Throughout this document, values are a machine-learned model's estimates of what the named functional would produce, not calculations or measurements. Some random noise has been added.

The ML-r2SCAN result for the dopant segregation energy of the Mo3P (relaxed from COD 4333614)/Si(111) heterointerface hosting beryllium at a site normally held by Si (remark: an idealized interface) is -1.7 eV.
The entry for Zn on Mo's site next to interstitial Pd in 2H-MoS2 (P63/mmc) records the ML-HSE06 binding energy (positive if they attract) (between neutral defects) as 1.4 eV.
Based on ML-r2SCAN+rVV10, the work of separation for La(111) on W-terminated WC(0001) with oxygen at 1/4 monolayer coverage where the two meet (remark: this method has passed no lab check, and failed one on pairs that react) is estimated at 2.53 J/m².
This section concerns the (C$_\text{i}$–Re$_\text{Mo}$) defect complex in 2H-MoS$_2$ (P6$_3$/mmc), whose binding energy E$_b$ (neutral pair from neutral constituents, energy released on pairing) in ML-HSE06 is 0.6 eV.
Method: ML-HSE06; property: Eb (neutral defects, positive if bound); structure: a defect pair of an O vacancy and a substitutional Cr impurity at the Ti site in rutile titanium dioxide; value: about 1.9 eV.
The ML-HSE06 functional places the neutral-interstitial binding energy for the defect in diamond cubic elemental silicon made by adding a single sulfur interstitial to a vacancy whose nearest neighbours include three Sb at about 1.72 eV.
